Rough figures, taken from calculations and perturbed at random.

We consider a film of trigonal ZrS2(0001) on chalcopyrite MgGeP2(110), for which the approximate r2SCAN+rVV10 with HSE06 band edges CBO (ZrS2 − MgGeP2) is -1.3 eV.
The CBO (GdTaO4 − SiC2N4) obtained with approximate r2SCAN+rVV10 with HSE06 band edges for P2/c GdTaO4(11-1) on Pn-3m SiC2N4(100) (remark: 4f levels left out) is -1.11 eV.
Our approximate r2SCAN+rVV10 with HSE06 band edges estimate of the CBO (ZrSe2 − Bi2O2S) for a film of trigonal ZrSe2(0001) on orthorhombic Bi2O2S(110) is -0.94 eV.
If you need the CBO (ZnS − Sr2Si) for a film of cubic ZnS(110) on orthorhombic Sr2Si(100), approximate r2SCAN+rVV10 with HSE06 band edges gives 0.97 eV.
With the approximate r2SCAN+rVV10 with HSE06 band edges functional, the CBO (SiC − Rb2S) for F-43m SiC(110) on Fm-3m Rb2S(110) works out to about -0.42 eV.
Turning to a film of zircon-type ZrSiO4(110) on orthorhombic Al4CO4(010), the approximate r2SCAN+rVV10 with HSE06 band edges CBO (ZrSiO4 − Al4CO4) amounts to 0.23 eV.
We report the approximate r2SCAN+rVV10 with HSE06 band edges CBO (Cu3VS4 − MgPdF6) for P-43m Cu3VS4(110) on R-3 MgPdF6(01-12) as about 0.66 eV.
System: a film of rhombohedral ZnSnF6(01-12) on orthorhombic ScAlN2(010) [wurtzite (10-10)]; functional: approximate r2SCAN+rVV10 with HSE06 band edges; CBO (ZnSnF6 − ScAlN2): about -3.94 eV.
Approximate r2SCAN+rVV10 with HSE06 band edges CBO (CdBr2 − CdS) for a film of 4H-CdBr2(0001) [4H polytype] on hexagonal CdS(10-10): about -0.24 eV.
The approximate r2SCAN+rVV10 with HSE06 band edges value of the CBO (GaSb − MoO3) for a film of cubic GaSb(100) on orthorhombic MoO3(100) is 0.2 eV.
Checked the approximate r2SCAN+rVV10 with HSE06 band edges CBO (MgB4 − GeTe) for Pnma MgB4(101) on R3m GeTe(11-20) and got -0.1 eV.
Going by approximate r2SCAN+rVV10 with HSE06 band edges, the CBO (PbTiO3 − Si3N4) for a film of cubic PbTiO3(110) on trigonal Si3N4(10-10) should be -3.6 eV.
If you need the CBO (HgCdTe2 − Cu3TaTe4) for a film of tetragonal HgCdTe2(100) [zincblende (110)] on sulvanite-type Cu3TaTe4(110), approximate r2SCAN+rVV10 with HSE06 band edges gives about -1.3 eV.
The approximate r2SCAN+rVV10 with HSE06 band edges CBO (BaMg2As2 − TiO2) for a film of trigonal BaMg2As2(10-11) on TiO2(100) (P42/mnm) is about 0.66 eV.
Based on approximate r2SCAN+rVV10 with HSE06 band edges, the CBO (ZnF2 − CrN) for a film of tetragonal ZnF2(101) on cubic CrN(100) is estimated at about 0.4 eV.
The predicted CBO (AlAsO4 − Sr3V2O8) for a film of quartz-type AlAsO4(0001) on palmierite-type Sr3V2O8(0001), using approximate r2SCAN+rVV10 with HSE06 band edges, is about 0.1 eV.
In this work, the CBO (ZnCN2 − LaVO4) for a film of tetragonal ZnCN2(110) on m-LaVO4(011) at the approximate r2SCAN+rVV10 with HSE06 band edges level is 1.30 eV.
